# Approximate values from a learned model for real and hypothetical materials (not first-principles results)

| Compound | Space group | System | Method | Energy of formation [eV] |
|---|---|---|---|---|
| MoSr3O6 | R-3, no. 148 | neutral strontium vacancy (V_Sr), Sr-rich conditions | ML-r2SCAN+U | 9.06 |